ErZrCu8Ge4 (erbium zirconium copper germanide) (space group C222, no. 21) by ML-DFT-r2SCAN -> resistivity ρ at 300 K 26.6 micro-ohm cm
SrLi7La2Si7Ag17 (space group Cmm2) by ML-DFT-PBEsol -> resistivity ρ at 300 K 32.8 micro-ohm cm
Y6RhSe5 (yttrium rhodium selenide) (space group P-62m, no. 189) by ML-DFT-r2SCAN -> resistivity ρ at 300 K 110 micro-ohm cm
ScZrSe6 (scandium zirconium selenide) (space group Pm, no. 6) by ML-DFT-r2SCAN -> resistivity ρ at 300 K 68 micro-ohm cm
Hf-Zr-Ti compound HfZr2Ti (space group F-43m, no. 216) by ML-PBEsol + SOC -> resistivity ρ at 300 K 61 micro-ohm cm
Ni2 S1 Ta1 Te1 (space group Pnma, no. 62) by ML-DFT-r2SCAN -> resistivity ρ at 300 K 81 micro-ohm cm
Hf2Al3Ga3B4C4 (space group P4/mmm) by ML-DFT-PBEsol -> resistivity ρ at 300 K 16.1 micro-ohm cm
La2Cu2Si3 (lanthanum copper silicide) (space group Cmcm, no. 63) by ML-DFT-r2SCAN -> resistivity ρ at 300 K 61 micro-ohm cm